Ta2Al4C5 in No. 166 | ML-r2SCAN | plasma frequency: 3.1 eV
Sc4Cr2In3N3 in C2/c | ML-r2SCAN | plasma frequency: 1.9 eV
Sc4FeRh3 in No. 123 | ML-r2SCAN | plasma frequency: 3.6 eV
Ba2NiRh4Ge3 in P-4m2 | ML-r2SCAN | plasma frequency: 2.5 eV
Y2NiAs in No. 38 | ML-r2SCAN | plasma frequency: 2.8 eV
La4Rh2In5 in No. 10 | ML-r2SCAN | plasma frequency: 3.4 eV
Zr6Mg5Sn in Fmm2 | ML-r2SCAN | plasma frequency: 2.4 eV
Fe3Pd4Ga in No. 47 | ML-r2SCAN | plasma frequency: 5.0 eV